Estimates, from a fitted model

For each compound: ML-estimated coefficient of thermal conductivity [W m⁻¹ K⁻¹]; ML-estimated enthalpy of formation [eV/at.]; ML-estimated melting temperature [K]; ML-estimated Debye temperature [K]
K3Be3CrAs4 3.86 -0.45 1300 273
Ba3Sc2Si3O12 2.98 -3.55 2100 490
LiGa2AgS4 1.86 -0.94 1200 299
CsScS2 1.78 -2.01 1700 288
BiCl2CuSe 0.82 -0.69 800 192
Ba(SbF6)2 1.37 -2.80 640 233
Tl2SF6 0.66 -1.77 470 131
Yb2Er2Lu2Ti6O21 1.97 -3.61 2200 513
Si0.99Ge0.01C 224 -0.36 2800 1106
NaInF4 2.92 -2.87 1100 352
Y2SeO2 (P-3m1, No. 164) 8.0 -3.57 2400 418
B4Nb4Ge 38.2 -0.76 2800 657
Gd3.31Sc0.69S6 1.22 -2.31 1800 289
In3Si3S4I4 1.07 -0.57 740 153
RbNa3Se2 (C2/m) 1.99 -1.26 1100 229
NbCoSb 10.4 -0.32 1800 342
Bi3NO6 0.86 -0.97 940 214
Ag2In2SSe3 0.64 -0.48 1200 177
RbAg2Sb3Se6 0.437 -0.37 810 152
KGd(TeO4)2 2.78 -1.92 1500 319
Ba0.13Sr0.87SnO3 3.40 -2.61 2100 516
NaYSO 4.84 -2.69 1800 404
LiPb2Cl5 0.52 -1.44 720 164
Ni9NdP4 12.3 -0.66 1600 419
CeSnNi2 10.7 -0.54 1500 239
Li0.77Ag0.23InSe2 2.10 -0.84 1100 206
LaCr4P12 5.0 -0.53 1500 560
Sr2PtZrO6 4.06 -2.73 2400 433
IF3 (Cmc21) 1.10 -1.32 350 174
Cs3RbCeVF12 0.84 -3.41 840 188
Yb6Ge8O25 4.63 -2.74 2000 438
CsTl6GaTe3Se2 0.262 -0.50 860 111